These calculated values have been blurred a little, so none is exact.

In approximate r²SCAN+rVV10 with HSE06 band edges, the conduction band offset of PtF$_4$ with respect to AlP associated with PtF$_4$ (100) on AlP (110) is about 0.08 eV.
If you need the E$_b$ (isolated defects minus complex) for neutral defects for a complex of a substitutional tin impurity at the zinc site and a substitutional gallium impurity at the zinc site in B4 ZnO, approximate HSE gives about -0.02 eV.
If approximate r²SCAN+rVV10 with HSE06 band edges is used for a MoSi$_2$N$_4$/PtTe$_2$ van der Waals heterostructure (remark: this method failed a lab check: barrier for holes), the resulting valence band offset of PtTe$_2$ with respect to MoSi$_2$N$_4$ is about 1.36 eV.
The short answer is that the approximate r²SCAN interfacial segregation energy relative to bulk GaAs for AlAs on GaAs(001) with H incorporated interstitially at the interface (1.56×10¹⁴ per cm²) (remark: a nearly equal site gives another shift) is -0.07 eV.
For the transition level ε(+/0) measured from the VBM of a complex of a substitutional magnesium impurity at the hafnium site and a substitutional gallium impurity at the hafnium site in ordered Hf$_{0.5}$Zr$_{0.5}$O$_2$ (Pc, an ordered alloy) (remark: the host may rearrange around Ga_Hf–Mg_Hf(+1); the host may rearrange around Ga_Hf–Mg_Hf(0)), approximate r²SCAN yields about 0.22 eV.
Modelling O on F's site next to interstitial F in CaF2 (Fm-3m) with approximate HSE, one finds that the E$_b$ (isolated defects minus complex) for neutral defects is 2.23 eV.
In approximate HSE, the transition level ε(+/0) measured from the VBM associated with a complex of a lithium interstitial defect and a substitutional carbon impurity at the oxygen site in monoclinic HfO$_2$ (P2$_1$/c) is 2.39 eV.
Approximate r²SCAN+rVV10 with HSE06 band edges | Mo0.75W0.25Te2 on HfSe2 (remark: this method failed a lab check: barrier for holes) | valence band offset of HfSe$_2$ with respect to Mo$_{0.75}$W$_{0.25}$Te$_2$ | about -0.53 eV
Density functional theory with approximate PBE0 puts the E$_b$ (isolated defects minus complex) for ($\mathrm{Ge_{Ga}}$–$\mathrm{Ti_{Ga}}$)[+] from $\mathrm{Ge_{Ga}}$[+] + $\mathrm{Ti_{Ga}}$[0] for a complex of a substitutional titanium impurity at the gallium site and a substitutional germanium impurity at the gallium site in beta-Ga$_2$O$_3$ at 0.02 eV.
Within approximate r²SCAN, the three-dimensional diffusion barrier (upper limit) for interstitial helium diffusion in ordered Hf$_{0.5}$Zr$_{0.5}$O$_2$ (Pc, ordered ferroelectric, q = 0) comes to 1.81 eV.
The valence band offset of HfNI with respect to MoSi$_2$N$_4$ that approximate r²SCAN+rVV10 with HSE06 band edges assigns to a MoSi$_2$N$_4$/HfNI van der Waals heterostructure (remark: this method failed a lab check: barrier for holes) is 1.1 eV.
When interstitial arsenic diffusion in Ga$_2$O$_3$ (C2/m, β-phase, q = +5) (remark: r2SCAN's barrier changed by +0.31 eV from the smaller supercell to the larger, so it may not be converged in the cell's size; In r2SCAN a form with the displaced host atom further from the guest, or the host further rearranged, lies up to 0.4 eV below the lowest compact form) is treated with approximate HSE, the migration energy (E$_m$) parallel to [0 0 1] is about 0.9 eV.
Here the conduction band offset of Mo$_{0.75}$W$_{0.25}$Se$_2$ with respect to ZrSSe for a Mo$_{0.75}$W$_{0.25}$Se$_2$/ZrSSe van der Waals heterostructure is given by approximate r²SCAN+rVV10 with HSE06 band edges as 1.4 eV.
According to approximate HSE, the E$_b$ (isolated defects minus complex) for neutral defects for a complex of a native oxygen interstitial and a native oxygen interstitial in m-HfO$_2$ (remark: O_i–O_i(0) is lower with its parts further apart) equals about -0.16 eV.
